Machine-learning estimates, not calculations

Mo3B2 (100)/MgCl2 (0001) by ML-r2SCAN+rVV10 (remark: this method failed a lab check: work of separation) => work of separation 0.51 J/m²
P6422 TaSi2(10-10) on P42/mnm IrO2(110) by ML-r2SCAN+rVV10 => work of separation 3.87 J/m²
TaNi3 (001)/KI (100) by ML-r2SCAN+rVV10 (remark: this method failed a lab check: work of separation) => work of separation 0.57 J/m²
body-centered cubic W (110)/ZnTiO3 (10-14) by ML-r2SCAN+rVV10 (remark: this method failed a lab check: work of separation) => work of separation 2.15 J/m²
VB (010)/SrNiF6 (10-10) by ML-r2SCAN+rVV10 (remark: this method failed a lab check: work of separation) => work of separation 3.22 J/m²
Pt2B (10-10)/Mg4Ta2O9 (0001) by ML-r2SCAN+rVV10 (remark: this method failed a lab check: work of separation) => work of separation 0.97 J/m²
Cr3C2 (001)/Cu3Sn (001) by ML-r2SCAN+rVV10 => work of separation 3.05 J/m²
hexagonal La (0001)/Co2B (101) by ML-r2SCAN+rVV10 => work of separation 3.56 J/m²
Te (10-10)/ZrSiO4 (100) by ML-r2SCAN+rVV10 => work of separation 0.33 J/m²
AgMg (110) in contact with TiSi2 (010) (C54 type) by ML-r2SCAN+rVV10 (remark: this method has passed no lab check, and failed one on pairs that react) => work of separation 1.99 J/m²
Pm-3m Cu3Au(100) on Fm-3m La(111) by ML-r2SCAN+rVV10 => work of separation 2.7 J/m²
P4/mbm V3B2(201) on P4mm PbTiO3(100) by ML-r2SCAN+rVV10 (remark: this method failed a lab check: work of separation) => work of separation 2.41 J/m²
Pb (001) in contact with scheelite-structured BaWO4 (101) by ML-r2SCAN+rVV10 (remark: this method failed a lab check: a work of adhesion's change between two substrates) => work of separation 0.33 J/m²
Fm-3m Pt(100) on P-62m CaP(10-10) by ML-r2SCAN+rVV10 (remark: this method failed a lab check: work of separation) => work of separation 3.38 J/m²
R-3m PdCoO2(01-12) on I4/mcm Co2B(101) by ML-r2SCAN+rVV10 => work of separation 2.71 J/m²
ZrRu (110)/PdCoO2 (01-15) by ML-r2SCAN+rVV10 => work of separation 3.86 J/m²